At the ML-r²SCAN level, Mg2V3Pd3 (P63/mcm) shows a shear elastic modulus of 45.2 GPa.

At the ML-r²SCAN level, YCrCoSi2 (P4/nmm) shows a shear elastic modulus of 83 GPa.

At the ML-r²SCAN level, Hf14As6Pt3N3 (C2221) shows a shear elastic modulus of 85 GPa.

According to ML-r²SCAN, CoZnS2 (I-42d) has a shear elastic modulus of 33.5 GPa.

According to ML-r²SCAN, ZrNi5P (P4/mmm) has a shear elastic modulus of 62 GPa.

According to ML-r²SCAN, La2Ga5Ni2Pb7 (Cmmm) has a shear elastic modulus of 19.1 GPa.

According to ML-r2SCAN+rVV10, In4C3N (I-42m) has a shear elastic modulus of 36.6 GPa.

According to ML-r²SCAN, La4V8Ga2Sn2Ge3 (P-6m2) has a shear elastic modulus of 48.4 GPa.

At the ML-r²SCAN level, Ca4Au3Zn (Pmm2) shows a shear elastic modulus of 18.9 GPa.

According to ML-r²SCAN, Cs4RuO4 (C2/m) has a shear elastic modulus of 11.2 GPa.

At the ML-r²SCAN level, Be3GePN5 (P-4) shows a shear elastic modulus of 188 GPa.

According to ML-r²SCAN, SrNi2C3O9 (P-1) has a shear elastic modulus of 40.5 GPa.